# Surrogate-model predictions for real and hypothetical materials

Compound; Space group; Case; Theory; Remark; Result
CuMgFe4O8(100) surface; C2/m; from the bulk band edges; ML-HSE06; -; ionization potential (IP) 7.42 eV
amorphous Si76La24 oxynitride with 9% N; -; -; an ML model of a learned potential; -; dens. 3.38 g/cm3
Li2ZnSiTe4; I-42m; -; ML-r²SCAN; without LO-TO splitting; highest phonon wavenumber at q = 0 (without LO–TO splitting) 388 cm^-1
Ca2PtSnO6; P2_1/c; F_O center; ML-r²SCAN with HSE06 band edges; further charges may be stable; charge-state transition level (+/0) referenced to the VBM 1.89 eV
CuPd2; I4/mmm; -; ML-r²SCAN; -; G-modulus 52 GPa
LaRh2/InAlP2(110); -; -; ML-r²SCAN; -; interfacial energy γ -0.36 J/m2
P6_3/mmc Al5C3N(0001)/Fm-3m cesium hexachloroplumbate(IV) (110) junction; -; -; ML-r²SCAN+rVV10 with HSE06 band edges; -; valence band lineup (Al5C3N measured from Cs2PbCl6) 1.73 eV
AgMnP2O7; C2; -; ML-r²SCAN+U; without LO-TO splitting; highest phonon wavenumber at q = 0 (without LO–TO splitting) 1130 cm^-1